crystal & space group & method & formation energy per atom [eV per atom] \\
\hline
Mn16Ge15O44(PO4) & P1 & ML-r2SCAN+U & -1.97 \\